Compound	Symmetry	Case	Method	Remark	Result
Cd5Mn3O12F	P63/m	-	ML-r2SCAN+U and HSE06	-	IIR of the strongest band 4404 km/mol
Ge8H20F4O4Te	P21	-	ML-r2SCAN+rVV10	-	predicted direct band gap 3.80 eV
Ba3In3Ga2Ag10	C2/m	-	ML-r²SCAN	-	density of states at the Fermi level 0.436 per eV per atom
Ba2Ge3O8	P21/c	N-on-O substitution (N_O), in the growth that favours it most	ML-r2SCAN with HSE06 band edges	further charges may be stable	defect formation energy ΔHD,q (q = -1, EF = EV) 5.33 eV
VSrAs	P4/nmm	-	ML-r²SCAN	-	phonon free energy at 100 K 25.3 meV/atom
Y3Hf2S4N3	Pnma	-	ML-r²SCAN	-	predicted direct band gap deformation potential ∂Eg,dir/∂ln V 1.83 eV
Hg2Nb2O7	P1	-	ML-r2SCAN + SOC	-	spin-splitting parameter α of the conduction band 0.0705 eV Å
Al9Cu2Ir6Ru	I4/mmm	-	ML-r²SCAN	-	interband part of Im ε(ω) at a photon energy of 2 eV 17.2
Sr2TaNbS6	Fm-3m	-	ML-r²SCAN	-	−Re(ε)/Im(ε) at a wavelength of 633 nm 0.02
KRb2Ba4Ca2F15	Cmcm	at 300 K	ML-r²SCAN	-	median vg (heat carriers) 2.02 km s⁻¹
SrYPt	P4/nmm	-	ML-r²SCAN	-	interband part of Im ε(ω) at a photon energy of 0.5 eV 27.8
ScHf2InC	P4/mmm	-	ML-r²SCAN	-	real part of the dielectric constant at a wavelength of 633 nm 18.4
TaEuO4	P2/c	-	ML-r2SCAN+U	-	logarithmic volume derivative of the magnetic moment 0.10
NdSc5Mn4Si2N4	P4/mmm	-	ML-r²SCAN	4f moments left out	net spin moment 0.001 μB/atom
Ba3Pt4Si2	C2/m	-	ML-r²SCAN	-	real part of the dielectric constant at a wavelength of 633 nm -0.7
K2BaHg2Se4	C2/m	-	ML-r2SCAN+rVV10 shifted to the HSE06 gap	-	absorption threshold for vertical transitions at α = 10 μm⁻¹ 2.76 eV